Machine-learning estimates, not calculations

ML-estimated r²SCAN+rVV10 predicts that CuAl2(110) (I4/mcm) on top of Nb6C5(110) (C2/m) has a work per unit area to separate the interface into two free surfaces of 2.89 J m-2.